amorphous SiO2/HfO2 with an oxide layer of 75% Sn and 25% W
functional: ML-DFT-r2SCAN
remark: a learned potential made the glass; this method failed a lab check; the HfO2 is largely crystalline
gate threshold voltage shift: -0.129 V

a-SiO2/a-HfO2 interface with Sr–Th oxide interlayer (cation ratio 50:50)
functional: ML-DFT-r2SCAN
remark: a learned potential made the glass; this method failed a lab check; the HfO2 is largely crystalline
gate threshold voltage shift: -0.797 V

a-SiO2/a-HfO2 interface with Tc–Sm oxide interlayer (cation ratio 75:25)
functional: ML-DFT-r2SCAN
remark: a learned potential made the glass; this method failed a lab check; the HfO2 is largely crystalline
gate threshold voltage shift: -0.287 V

stack with a mixed oxide of calcium (50%) and lithium (50%) between amorphous SiO2 and amorphous HfO2 at a coverage of 10.9×10¹⁴ cations/cm²
functional: ML-DFT-r2SCAN
remark: a learned potential made the glass; this method failed a lab check; the HfO2 is largely crystalline
gate threshold voltage shift: -0.865 V

a-SiO2/a-HfO2 interface with V–Ge oxide interlayer (cation ratio 75:25)
functional: ML-DFT-r2SCAN
remark: a learned potential made the glass; this method failed a lab check; the HfO2 is largely crystalline
gate threshold voltage shift: -0.189 V

a-SiO2/a-HfO2 interface with Cs–Ti oxide interlayer (cation ratio 50:50)
functional: ML-DFT-r2SCAN
remark: a learned potential made the glass; this method failed a lab check; the HfO2 is largely crystalline
gate threshold voltage shift: -1.132 V

a-SiO2/a-HfO2 interface with Ta–Sm oxide interlayer (cation ratio 75:25)
functional: ML-DFT-r2SCAN
remark: a learned potential made the glass; this method failed a lab check; the HfO2 is largely crystalline
gate threshold voltage shift: -0.194 V

stack with a mixed oxide of promethium (50%) and niobium (50%) between amorphous SiO2 and amorphous HfO2 at a coverage of 3.6×10¹⁴ cations/cm²
functional: ML-DFT-r2SCAN
remark: a learned potential made the glass; this method failed a lab check; the HfO2 is largely crystalline
gate threshold voltage shift: -0.290 V

amorphous SiO2/HfO2 with an oxide layer of 75% V and 25% Ga
functional: ML-DFT-r2SCAN
remark: a learned potential made the glass; this method failed a lab check; the HfO2 is largely crystalline
gate threshold voltage shift: -0.105 V

amorphous SiO2/HfO2 with an oxide layer of 75% Ti and 25% La
functional: ML-DFT-r2SCAN
remark: a learned potential made the glass; this method failed a lab check; the HfO2 is largely crystalline
gate threshold voltage shift: -0.219 V

a-SiO2/a-HfO2 interface with Sc–Tc oxide interlayer (cation ratio 50:50)
functional: ML-DFT-r2SCAN
remark: a learned potential made the glass; this method failed a lab check; the HfO2 is largely crystalline
gate threshold voltage shift: -0.217 V

a-SiO2/a-HfO2 interface with Ge–Sr oxide interlayer (cation ratio 50:50)
functional: ML-DFT-r2SCAN
remark: a learned potential made the glass; this method failed a lab check; the HfO2 is largely crystalline
gate threshold voltage shift: -0.633 V